Estimates from a network trained on simulations for real and hypothetical materials (not simulated directly)

According to ML-HSE06 with spin–orbit coupling, an InₓGa₁₋ₓAs (x = 0.5625)/InₓAl₁₋ₓAs (x = 0.6875) heterostructure, pseudomorphic on In₀.₂₅Al₀.₇₅Sb(001) (remark: this method failed a lab check) has an electron barrier from the first layer into the second of 0.36 eV. According to ML-HSE06 with spin–orbit coupling, Cd0.5Mg0.5Se/Al0.375Ga0.625As on InP(001) (remark: this method failed a lab check) has an electron barrier from the first layer into the second of 0.20 eV. According to ML-HSE06 with spin–orbit coupling, Hg0.5Zn0.5S/Al0.5Ga0.5P on GaAs(110) (remark: this method failed a lab check) has an electron barrier from the first layer into the second of 0.90 eV. According to ML-HSE06 with spin–orbit coupling, an InₓAl₁₋ₓAs (x = 0.9375)/InₓGa₁₋ₓAs (x = 0.5) heterostructure, pseudomorphic on GaSb(110) (remark: this method failed a lab check) has an electron barrier from the first layer into the second of -0.15 eV. At the ML-HSE06 with spin–orbit coupling level, an AlN/InₓAl₁₋ₓN (x = 0.3125) heterostructure, pseudomorphic on GaN(0001) (remark: this method failed a lab check) shows an electron barrier from the first layer into the second of -1.54 eV. According to ML-HSE06 with spin–orbit coupling, an In₀.₉₃₇₅Al₀.₀₆₂₅As₀.₆₂₅P₀.₃₇₅/AlAs₁₋ₓSbₓ (x = 0.75) heterostructure, pseudomorphic on InAs₀.₁₂₅P₀.₈₇₅(110) (remark: this method failed a lab check) has an electron barrier from the first layer into the second of 0.69 eV. At the ML-HSE06 with spin–orbit coupling level, a GaAs/AlₓGa₁₋ₓAs (x = 0.25) heterostructure, pseudomorphic on AlP(001) (remark: this method failed a lab check) shows an electron barrier from the first layer into the second of 0.02 eV. According to ML-HSE06 with spin–orbit coupling, an AlP₁₋ₓSbₓ (x = 0.5625)/In₀.₀₆₂₅Al₀.₅₆₂₅Ga₀.₃₇₅As₀.₄₃₇₅Sb₀.₅₆₂₅ heterostructure, pseudomorphic on In₀.₆₂₅Al₀.₃₇₅P(001) (remark: this method failed a lab check) has an electron barrier from the first layer into the second of 0.30 eV. According to ML-HSE06 with spin–orbit coupling, In0.4375Ga0.5625P/In0.1875Al0.6875Ga0.125As on GaAs0.875P0.125(110) (remark: this method failed a lab check) has an electron barrier from the first layer into the second of -0.12 eV. At the ML-HSE06 with spin–orbit coupling level, a Hf₁₋ₓVₓ (x = 0.78125)/Si₁₋ₓGeₓ (x = 0.875) heterostructure, pseudomorphic on Si₀.₇₅Ge₀.₂₅(001) (remark: this method failed a lab check) shows an electron barrier from the first layer into the second of 0.15 eV. At the ML-HSE06 with spin–orbit coupling level, a ZnₓCd₁₋ₓSe (x = 0.9375)/HgₓMg₁₋ₓS (x = 0.3125) heterostructure, pseudomorphic on Si₀.₇₁₈₇₅Ge₀.₂₈₁₂₅(001) (remark: this method failed a lab check) shows an electron barrier from the first layer into the second of -0.46 eV. According to ML-HSE06 with spin–orbit coupling, a Zn₀.₇₅Mg₀.₂₅Se₀.₂₅Te₀.₇₅/InAs₁₋ₓSbₓ (x = 0.125) heterostructure, pseudomorphic on AlSb(001) (remark: this method failed a lab check) has an electron barrier from the first layer into the second of -1.33 eV. According to ML-HSE06 with spin–orbit coupling, Ge/Al0.0625Ga0.9375As on GaAs0.8125Sb0.1875(001) (remark: this method failed a lab check) has an electron barrier from the first layer into the second of 0.07 eV. At the ML-HSE06 with spin–orbit coupling level, an InₓGa₁₋ₓAs (x = 0.1875)/Si₀.₃₄₃₇₅Ge₀.₅₆₂₅Sn₀.₀₉₃₇₅ heterostructure, pseudomorphic on Si(110) (remark: this method failed a lab check) shows an electron barrier from the first layer into the second of -0.22 eV. At the ML-HSE06 with spin–orbit coupling level, an In₀.₆₂₅Al₀.₁₈₇₅Ga₀.₁₈₇₅As/In₀.₄₃₇₅Al₀.₃₇₅Ga₀.₁₈₇₅As₀.₇₅Sb₀.₂₅ heterostructure, pseudomorphic on InP(001) (remark: this method failed a lab check) shows an electron barrier from the first layer into the second of 0.33 eV. At the ML-HSE06 with spin–orbit coupling level, an In₀.₈₁₂₅Ga₀.₁₈₇₅As₀.₈₇₅Sb₀.₁₂₅/In₀.₇₅Al₀.₂₅As₀.₅Sb₀.₅ heterostructure, pseudomorphic on GaSb(001) (remark: this method failed a lab check) shows an electron barrier from the first layer into the second of 0.57 eV.